# Surrogate-model predictions for real and hypothetical materials

When orthorhombic FeSr2SbSe5 (space group #62) is calculated with ML-r2SCAN+rVV10, the effective mass of holes in the c direction is 6 mₑ.

When rhombohedral Tc2MgBa4O12 (space group #160) is calculated with ML-r²SCAN, the effective mass of holes in the c direction is 9 mₑ.

When orthorhombic TaHo3O4S3 (space group #33) is calculated with ML-r²SCAN, the effective mass of holes in the c direction is 2.0 mₑ.

When monoclinic C4H14Cl2N2OAl (space group #15) is calculated with ML-r2SCAN+rVV10, the effective mass of holes in the c direction is 6 mₑ.